Estimated by a model fitted to DFT

TiTe2(0001) with a TaNi2(112) overlayer by estimated r2SCAN+rVV10 -> ideal work of separation 1.73 J m⁻²
I4/mmm Ba3In2O6(001) on F-43m TiCoSb(100) by estimated r2SCAN+rVV10 -> ideal work of separation 1.38 J m⁻²
AgTcO4(001) with an In(001) overlayer by estimated r2SCAN+rVV10 (remark: this method failed a lab check: work of separation) -> ideal work of separation 0.7 J m⁻²
TiTc(111) with a TiRe(111) overlayer by estimated r2SCAN+rVV10 -> ideal work of separation 8.31 J m⁻²